{"compound": "CsNb2S4", "space_group": "Pnnm", "method": "ML-r²SCAN+rVV10", "plasma frequency [eV]": 2.11}
{"compound": "Pd2Bi5", "space_group": "C2/c", "method": "ML-r²SCAN+rVV10", "plasma frequency [eV]": 3.84}
{"compound": "Ti2IrRh", "space_group": "Fm-3m", "method": "ML-r2SCAN meta-GGA", "plasma frequency [eV]": 5.31}
{"compound": "Hf3IrAl3Ge2", "space_group": "Pmmm", "method": "ML-r2SCAN meta-GGA", "plasma frequency [eV]": 3.33}
{"compound": "Ge3Tl2Se2", "space_group": "R-3m", "method": "ML-r2SCAN meta-GGA", "plasma frequency [eV]": 1.22}
{"compound": "Ni25Ge14Rh2", "space_group": "C2/m", "method": "ML-r2SCAN meta-GGA", "plasma frequency [eV]": 2.66}
{"compound": "La4Ga3Ge3Rh4", "space_group": "I41/amd", "method": "ML-r2SCAN meta-GGA", "plasma frequency [eV]": 2.17}
{"compound": "Sc3RuGa3", "space_group": "C2/m", "method": "ML-r2SCAN meta-GGA", "plasma frequency [eV]": 2.43}
{"compound": "PCo5", "space_group": "C2/m", "method": "ML-r2SCAN meta-GGA", "plasma frequency [eV]": 4.44}
{"compound": "Nb3SbS6", "space_group": "R-3m", "method": "ML-r²SCAN+rVV10", "plasma frequency [eV]": 2.41}
{"compound": "Zr3Zn6Os2Ru9C3", "space_group": "P4/mmm", "method": "ML-r2SCAN meta-GGA", "plasma frequency [eV]": 3.45}
{"compound": "VRuRhAl", "space_group": "F-43m", "method": "ML-r2SCAN meta-GGA", "plasma frequency [eV]": 2.52}
{"compound": "Ga4Fe32GeB3", "space_group": "C2/m", "method": "ML-r2SCAN meta-GGA", "plasma frequency [eV]": 3.07}
{"compound": "Ir4Ga3", "space_group": "Cm", "method": "ML-r2SCAN meta-GGA", "plasma frequency [eV]": 3.06}
{"compound": "HfNiIrGa", "space_group": "I-4m2", "method": "ML-r2SCAN meta-GGA", "plasma frequency [eV]": 1.85}
{"compound": "PuTa3TiNi12", "space_group": "Fmm2", "method": "ML-r2SCAN meta-GGA", "plasma frequency [eV]": 2.11}
{"compound": "La5CoGa", "space_group": "C2/c", "method": "ML-r²SCAN+D4, from the Fermi surface", "mean plasma frequency [eV]": 1.98}
{"compound": "Sm4Pt3Ga16", "space_group": "P4/mmm", "method": "ML-r2SCAN meta-GGA", "plasma frequency [eV]": 3.27}
{"compound": "Zn4Ag4Sn5Pd13", "space_group": "P4/mmm", "method": "ML-r2SCAN meta-GGA", "plasma frequency [eV]": 5.57}
{"compound": "Ta2In3", "space_group": "C2/m", "method": "ML-r²SCAN, from the Fermi surface", "mean plasma frequency [eV]": 3.43}
{"compound": "Ba8RhPt2Ag", "space_group": "P2/m", "method": "ML-r2SCAN meta-GGA", "plasma frequency [eV]": 1.84}
{"compound": "Y2Ir2Al", "space_group": "C2/c", "method": "ML-r2SCAN meta-GGA", "plasma frequency [eV]": 2.38}
{"compound": "SrCa3Y6Sn2Ir", "space_group": "P63mc", "method": "ML-r2SCAN meta-GGA", "plasma frequency [eV]": 1.38}
{"compound": "Pd12In3Bi", "space_group": "P4/mmm", "method": "ML-r2SCAN meta-GGA", "plasma frequency [eV]": 3.34}